Approximate values from a learned model (not calculations):

When La2CoInC (#123) is calculated with ML-r2SCAN meta-GGA, the bulk modulus B0 is 78 GPa.